Neural-network predictions for materials that may not exist (not first-principles results).

compound; space group; functional; result
Y2Co2Pd15; R-3m; ML-r2SCAN meta-GGA; plasma frequency 3.2 eV
Co5Ni5Sb2Rh4; P4mm; ML-r²SCAN, from the Fermi surface; mean plasma frequency 3.9 eV